Formula; Theory; Remark; Estimated Tauc-plot optical bandgap [eV]
amorphous Hf78Y17Pd5 oxide; ML-r2SCAN with HSE06's shift; "a learned potential made the glass; this method failed a lab check"; 4.56
amorphous Ga0.58Si0.36Zr0.06O0.965N0.497; ML-r2SCAN with HSE06's shift; "a learned potential made the glass; this method failed a lab check"; 3.78
amorphous Si0.6Al0.28B0.12O0.72N0.72; ML-r2SCAN with HSE06's shift; "a learned potential made the glass; this method failed a lab check"; 5.12
amorphous Si0.78Ta0.22O0.844N0.844; ML-r2SCAN with HSE06's shift; "a learned potential made the glass; this method failed a lab check"; 3.65
amorphous 59.8SiO2–26.1BaO–8.7P2O5–5.4GeO2 (mol%); ML-r2SCAN with HSE06's shift; "a learned potential made the glass; this method failed a lab check"; 6.34
amorphous 54SiO2–46TeO2 (mol%); ML-r2SCAN with HSE06's shift; "a learned potential made the glass; this method failed a lab check"; 3.85
amorphous 34.9B2O3–23.8Na2O–41.3SiO2 (mol%); ML-r2SCAN with HSE06's shift; "a learned potential made the glass; this method failed a lab check"; 6.60
amorphous As21Se49Ge30; ML-r2SCAN with HSE06's shift; "a learned potential made the glass; this method failed a lab check"; 1.27
amorphous W28Te58Sn14; ML-r2SCAN with HSE06's shift; "a learned potential made the glass; this method failed a lab check"; 1.05
amorphous Mg43Fe42Ba15 oxide; ML-r2SCAN with HSE06's shift; "a learned potential made the glass; this method failed a lab check"; 4.21
amorphous 85.1HfO2–8Bi2O3–6.9Nb2O5 (mol%); ML-r2SCAN with HSE06's shift; "a learned potential made the glass; this method failed a lab check"; 4.19
amorphous 55.6ZrO2–19.9Al2O3–12.6Nb2O5–11.9SiO2 (mol%); ML-r2SCAN with HSE06's shift; "a learned potential made the glass; this method failed a lab check"; 4.54
amorphous 89TiO2–8WO3–3GeO2 (mol%); ML-r2SCAN with HSE06's shift; "a learned potential made the glass; this method failed a lab check"; 3.97
amorphous Zr55Ta24Hf21 oxide; ML-r2SCAN with HSE06's shift; "a learned potential made the glass; this method failed a lab check"; 4.90
amorphous Ta0.59Ba0.21La0.2O1.164N0.548; ML-r2SCAN with HSE06's shift; "a learned potential made the glass; this method failed a lab check"; 3.64
amorphous 72.4HfO2–19.5SiO2–8.1La2O3 (mol%); ML-r2SCAN with HSE06's shift; "a learned potential made the glass; this method failed a lab check"; 5.69
amorphous Sr31Sb28Te13Se28; ML-r2SCAN with HSE06's shift; "a learned potential made the glass; this method failed a lab check"; 1.32
amorphous Ga15Se47Te38; ML-r2SCAN with HSE06's shift; "a learned potential made the glass; this method failed a lab check"; 0.78
amorphous 74Ga2O3–26P2O5 (mol%); ML-r2SCAN with HSE06's shift; "a learned potential made the glass; this method failed a lab check"; 4.37
amorphous 27.7In2O3–54SnO2–18.2Al2O3 (mol%); ML-r2SCAN with HSE06's shift; "a learned potential made the glass; this method failed a lab check"; 2.57
amorphous Si32Ti30Sr20Al18 oxide; ML-r2SCAN with HSE06's shift; "a learned potential made the glass; this method failed a lab check"; 4.61
amorphous 51.6HfO2–40.9BaO–7.5Al2O3 (mol%); ML-r2SCAN with HSE06's shift; "a learned potential made the glass; this method failed a lab check"; 5.36
amorphous Ge36La21Al22In21 oxide; ML-r2SCAN with HSE06's shift; "a learned potential made the glass; this method failed a lab check"; 4.24
amorphous 87HfO2–7.9Ta2O5–5.1Al2O3 (mol%); ML-r2SCAN with HSE06's shift; "a learned potential made the glass; this method failed a lab check"; 5.07
amorphous Zr44Ti33Ta12W11 oxide; ML-r2SCAN with HSE06's shift; "a learned potential made the glass; this method failed a lab check"; 4.18
amorphous P8Si14Te57Ge21; ML-r2SCAN with HSE06's shift; "a learned potential made the glass; this method failed a lab check"; 0.66
amorphous Nb41S24Te23Se12; ML-r2SCAN with HSE06's shift; "a learned potential made the glass; this method failed a lab check"; 1.79
amorphous Ge11Sb15Se74; ML-r2SCAN with HSE06's shift; "a learned potential made the glass; this method failed a lab check"; 1.48
melt-quenched amorphous SiSrTaOxNy (Si:Sr:Ta = 79:14:7, O:N = 40:60); ML-r2SCAN with HSE06's shift; "a learned potential made the glass; this method failed a lab check"; 3.95
amorphous 46.2HfO2–18.3La2O3–27.2ZrO2–8.3SiO2 (mol%); ML-r2SCAN with HSE06's shift; "a learned potential made the glass; this method failed a lab check"; 5.40
amorphous Al0.77Y0.23O1.018N0.321; ML-r2SCAN with HSE06's shift; "a learned potential made the glass; this method failed a lab check"; 4.59
amorphous Ti57Al37Mg6 oxide; ML-r2SCAN with HSE06's shift; "a learned potential made the glass; this method failed a lab check"; 4.17